Estimates from a network trained on simulations.

Q: What does ML-DFT-r2SCAN give for CaIn2(P2O7)2 (P21)?
A: The lattice contribution to the static dielectric constant is 5.

Q: What does ML-DFT-r2SCAN give for Na₂Ti₄Ir₃N₅ (Pmm2)?
A: The DOS at E_F is 0.27 per eV per atom.

Q: What does ML-r2SCAN+rVV10 and HSE06 give for CdNb₂F₁₂ (Cmc2₁)?
A: The Δn is 0.02.

Task: estimate the ML-HSE06+SOC result for In0.5Ga0.5As0.9375P0.0625/In0.875Ga0.125P on AlAs0.375Sb0.625(001).
Answer: predicted band gap of In₀.₅Ga₀.₅As₀.₉₃₇₅P₀.₀₆₂₅ 0.50 eV

Task: estimate the ML-DFT-r2SCAN result for Nd₂MgZr₂ (P4/mbm).
Answer: vibrational free energy F_vib at T = 298 K -50 meV/atom

Task: estimate the ML-DFT-r2SCAN result for YbCu₄As₂ (P4/mmm).
Answer: second-order elastic constant C11 171 GPa

Task: estimate the ML-DFT-r2SCAN result for double perovskite Ba₂CoWO₆.
Answer: T_MF 51 K

Task: estimate the ML-r2SCAN with HSE06 band edges result for a NbCrN/GaN(0001) stack (remark: this method failed a lab check).
Answer: p-type Schottky barrier 2.4 eV